ML estimates for real and hypothetical materials (not first-principles results):

[ML-r2SCAN+rVV10 with HSE06 band edges] trigonal SnSe2(0001)/tetragonal Cu2CdSiTe4(001) junction: valence offset (film less substrate) = -0.92 eV
[ML-r2SCAN+rVV10 with HSE06 band edges] orthorhombic As2O5(100)/cubic NaBr(100) junction: valence offset (film less substrate) = -2.23 eV
[ML-r2SCAN+rVV10 with HSE06 band edges] Fm-3m SrCl2(111) on R-3m Ca2AsI(0001): valence offset (film less substrate) = -3.21 eV
[ML-r2SCAN+rVV10 with HSE06 band edges] cubic Si(111)/cubic Li2O(111) junction: valence offset (film less substrate) = 2.07 eV
[ML-r2SCAN+rVV10 with HSE06 band edges] P63/mmc Li3As(10-10) on P2/c ScTaO4(110): valence offset (film less substrate) = 4.37 eV
[ML-r2SCAN+rVV10 with HSE06 band edges] cubic CaO(100)/orthorhombic PdS2(001) junction: valence offset (film less substrate) = -0.47 eV
[ML-r2SCAN+rVV10 with HSE06 band edges] tetragonal InPS4(100)/tetragonal HfO2(101) junction: valence offset (film less substrate) = 1.14 eV
[ML-r2SCAN+rVV10 with HSE06 band edges] cubic ThNiSn(110)/cubic MgS(100) junction: valence offset (film less substrate) = 2.41 eV